crystal; space group; theory; modulus of rigidity [GPa]
Sr7Ca7Sn2P6N6; No. 160; ML-r2SCAN+rVV10; 40.6
RbNaZnSiSe4; P4/nbm; ML-r2SCAN+rVV10; 15.1
Sc2HfIr9; P4/mmm; ML-r2SCAN; 135
LaNi2Ir2C; No. 2; ML-r2SCAN; 71
Y3ScMg2; No. 38; ML-r2SCAN+rVV10; 23.9
Gd2Ru4C3N; P4mm; ML-r2SCAN; 97
Mn2Fe3Ni3; No. 123; ML-r2SCAN; 76
Li3CoN2; No. 72; ML-r2SCAN; 63
Cr6Ga2B; P-62m; ML-r2SCAN; 89
Sr2RaRhO6; No. 164; ML-r2SCAN; 34.8
Y2Sc4Ga12Ni9Au3; No. 215; ML-r2SCAN; 55
YNi2Zn9; No. 141; ML-r2SCAN; 47.2
BaAl11; I41/amd; ML-r2SCAN; 28.5
V5Sb4Au; No. 123; ML-r2SCAN; 45.6
Mo9O23F8; P1; ML-r2SCAN+U+rVV10; 28.6
AlF3; No. 65; ML-r2SCAN; 70